ML-HSE06 + spin-orbit coupling gives the interface of GaSb₀.₅As₀.₅ with GaSb grown on InP(001) (remark: this method failed a lab check) a hole barrier from the first layer into the second of -0.45 eV. ML-HSE06 + spin-orbit coupling predicts that the interface of In₀.₈₁₂₅Al₀.₁₈₇₅As₀.₃₁₂₅P₀.₆₈₇₅ with Al₀.₈₇₅In₀.₁₂₅As grown on InP(001) (remark: this method failed a lab check) has a hole barrier from the first layer into the second of -0.04 eV. ML-HSE06 + spin-orbit coupling gives the interface of Ga₀.₈₁₂₅In₀.₁₈₇₅P with Ga₀.₇₅In₀.₂₅As grown on GaP(001) (remark: this method failed a lab check) a hole barrier from the first layer into the second of -0.72 eV. ML-HSE06 + spin-orbit coupling predicts that the interface of Al₀.₁₈₇₅In₀.₈₁₂₅P with Zn₀.₈₇₅Cd₀.₁₂₅S₀.₀₆₂₅Se₀.₉₃₇₅ grown on GaAs(001) (remark: this method failed a lab check) has a hole barrier from the first layer into the second of 0.41 eV. ML-HSE06 + spin-orbit coupling predicts that the interface of GaSb₀.₅₆₂₅As₀.₄₃₇₅ with InP₀.₉₃₇₅As₀.₀₆₂₅ grown on InAs(001) (remark: this method failed a lab check) has a hole barrier from the first layer into the second of 0.70 eV. ML-HSE06 + spin-orbit coupling predicts that Al0.5Ga0.5N/In0.375Al0.625N on ZnO(0001) (remark: this method failed a lab check) has a hole barrier from the first layer into the second of -0.22 eV. ML-HSE06 + spin-orbit coupling gives the interface of AlAs₀.₅P₀.₂₅Sb₀.₂₅ with AlAs grown on Al₀.₇₅Ga₀.₂₅As(001) (remark: this method failed a lab check) a hole barrier from the first layer into the second of 0.43 eV. ML-HSE06 + spin-orbit coupling gives the interface of In₀.₄₃₇₅Al₀.₂₅Ga₀.₃₁₂₅As₀.₃₇₅P₀.₆₂₅ with Al₀.₈₇₅In₀.₁₂₅As grown on Al₀.₄₃₇₅Ga₀.₅₆₂₅P(001) (remark: this method failed a lab check) a hole barrier from the first layer into the second of 0.06 eV. ML-HSE06 + spin-orbit coupling predicts that the interface of Al₀.₇₅In₀.₂₅As with Al₀.₉₃₇₅Ga₀.₀₆₂₅As₀.₆₂₅Sb₀.₃₇₅ grown on GaP₀.₅Sb₀.₅(001) (remark: this method failed a lab check) has a hole barrier from the first layer into the second of -0.43 eV. ML-HSE06 + spin-orbit coupling gives the interface of AlP₀.₉₃₇₅As₀.₀₆₂₅ with Ga₀.₆₂₅Al₀.₃₇₅As grown on GaAs₀.₁₈₇₅P₀.₈₁₂₅(001) (remark: this method failed a lab check) a hole barrier from the first layer into the second of -1.03 eV. ML-HSE06 + spin-orbit coupling gives the interface of AlP₀.₆₈₇₅As₀.₃₁₂₅ with Ga₀.₅₆₂₅Al₀.₄₃₇₅As grown on GaAs(110) (remark: this method failed a lab check) a hole barrier from the first layer into the second of -0.55 eV. ML-HSE06 + spin-orbit coupling predicts that In0.125Ga0.875P/GaP on AlP(110) (remark: this method failed a lab check) has a hole barrier from the first layer into the second of 0.05 eV. ML-HSE06 + spin-orbit coupling predicts that the interface of Al₀.₃₇₅Ga₀.₆₂₅As₀.₈₁₂₅Sb₀.₁₈₇₅ with GaSb₀.₁₂₅As₀.₈₇₅ grown on GaAs(001) (remark: this method failed a lab check) has a hole barrier from the first layer into the second of -0.10 eV. ML-HSE06 + spin-orbit coupling gives the interface of InP₀.₈₁₂₅As₀.₁₈₇₅ with In₀.₅Al₀.₂₅Ga₀.₂₅As grown on InP(001) (remark: this method failed a lab check) a hole barrier from the first layer into the second of -0.19 eV. ML-HSE06 + spin-orbit coupling gives the interface of AlAs with Al₀.₆₂₅Ga₀.₃₇₅As₀.₅Sb₀.₅ grown on GaAs(110) (remark: this method failed a lab check) a hole barrier from the first layer into the second of -0.99 eV. ML-HSE06 + spin-orbit coupling gives the interface of Cd₀.₂₅Mg₀.₇₅S₀.₄₃₇₅Se₀.₅₆₂₅ with Mg₀.₇₅Hg₀.₂₅Se grown on GaSb(110) (remark: this method failed a lab check) a hole barrier from the first layer into the second of -0.33 eV. ML-HSE06 + spin-orbit coupling predicts that the interface of Ga₀.₅Al₀.₅As with Ge₀.₁₅₆₂₅Si₀.₈₄₃₇₅ grown on GaAs(110) (remark: this method failed a lab check) has a hole barrier from the first layer into the second of -0.31 eV. ML-HSE06 + spin-orbit coupling gives In0.75Al0.25As0.625P0.375/Hg0.125Zn0.875Se on ZnSe(110) (remark: this method failed a lab check) a hole barrier from the first layer into the second of 0.71 eV. ML-HSE06 + spin-orbit coupling predicts that the interface of In₀.₇₅Ga₀.₂₅As₀.₉₃₇₅Sb₀.₀₆₂₅ with GaSb grown on GaAs₀.₃₇₅Sb₀.₆₂₅(001) (remark: this method failed a lab check) has a hole barrier from the first layer into the second of -0.64 eV. ML-HSE06 + spin-orbit coupling predicts that the interface of Hg₀.₆₈₇₅Mg₀.₃₁₂₅Se₀.₆₂₅Te₀.₃₇₅ with Hg₀.₄₃₇₅Zn₀.₅₆₂₅S₀.₁₂₅Te₀.₈₇₅ grown on CdTe(001) (remark: this method failed a lab check) has a hole barrier from the first layer into the second of -0.27 eV. ML-HSE06 + spin-orbit coupling gives the interface of Ge₀.₂₈₁₂₅Si₀.₇₁₈₇₅ with Ge₀.₇₁₈₇₅Si₀.₂₈₁₂₅ grown on Ge(001) (remark: this method failed a lab check) a hole barrier from the first layer into the second of -0.22 eV. ML-HSE06 + spin-orbit coupling predicts that the interface of Cd₀.₆₂₅Zn₀.₃₇₅Se with In₀.₂₅Al₀.₇₅As₀.₃₇₅Sb₀.₆₂₅ grown on InP(001) (remark: this method failed a lab check) has a hole barrier from the first layer into the second of -1.23 eV. ML-HSE06 + spin-orbit coupling gives the interface of Ga₀.₁₈₇₅Al₀.₈₁₂₅As with In₀.₄₃₇₅Ga₀.₅₆₂₅As₀.₈₁₂₅P₀.₁₈₇₅ grown on GaAs(001) (remark: this method failed a lab check) a hole barrier from the first layer into the second of -0.52 eV. ML-HSE06 + spin-orbit coupling predicts that the interface of Mg₀.₄₃₇₅Cd₀.₅₆₂₅Te with Cd₀.₆₈₇₅Zn₀.₃₁₂₅Te grown on CdTe(001) (remark: this method failed a lab check) has a hole barrier from the first layer into the second of -0.35 eV. ML-HSE06 + spin-orbit coupling predicts that the interface of GaSb₀.₅₆₂₅As₀.₄₃₇₅ with GaSb₀.₂₅As₀.₇₅ grown on InAs(001) (remark: this method failed a lab check) has a hole barrier from the first layer into the second of 0.03 eV. ML-HSE06 + spin-orbit coupling gives the interface of In₀.₅Al₀.₅As₀.₈₇₅P₀.₁₂₅ with Ga₀.₃₇₅In₀.₆₂₅As grown on GaAs₀.₈₁₂₅Sb₀.₁₈₇₅(001) (remark: this method failed a lab check) a hole barrier from the first layer into the second of -0.38 eV. ML-HSE06 + spin-orbit coupling predicts that the interface of In₀.₅Al₀.₁₂₅Ga₀.₃₇₅As with Zn₀.₇₅Mg₀.₂₅S₀.₁₂₅Te₀.₈₇₅ grown on GaSb(001) (remark: this method failed a lab check) has a hole barrier from the first layer into the second of 0.39 eV. ML-HSE06 + spin-orbit coupling gives the interface of ZnTe₀.₃₁₂₅S₀.₆₈₇₅ with Si grown on Si(001) (remark: this method failed a lab check) a hole barrier from the first layer into the second of -0.10 eV. ML-HSE06 + spin-orbit coupling predicts that the interface of GaP₀.₀₆₂₅As₀.₉₃₇₅ with In₀.₈₁₂₅Ga₀.₁₈₇₅As₀.₃₁₂₅Sb₀.₆₈₇₅ grown on GaP₀.₆₈₇₅Sb₀.₃₁₂₅(001) (remark: this method failed a lab check) has a hole barrier from the first layer into the second of -1.11 eV. ML-HSE06 + spin-orbit coupling predicts that the interface of Cd₀.₃₇₅Hg₀.₆₂₅Te with Mg₀.₆₈₇₅Hg₀.₃₁₂₅Te grown on CdTe(110) (remark: this method failed a lab check) has a hole barrier from the first layer into the second of 0.56 eV. ML-HSE06 + spin-orbit coupling gives the interface of Ga₀.₈₇₅In₀.₁₂₅As with Ge grown on Si₀.₁₅₆₂₅Ge₀.₈₄₃₇₅(001) (remark: this method failed a lab check) a hole barrier from the first layer into the second of -0.48 eV. ML-HSE06 + spin-orbit coupling predicts that the interface of Al₀.₇₅In₀.₂₅N with Al₀.₈₁₂₅In₀.₁₈₇₅N grown on In₀.₀₆₂₅Al₀.₉₃₇₅N(0001) (remark: this method failed a lab check) has a hole barrier from the first layer into the second of 0.13 eV.